Output of a DFT surrogate for possibly hypothetical materials

ML-r²SCAN run on Ti5Si3/AlGaAs2 (001) interface finished: interface energy = 0.60 J/m²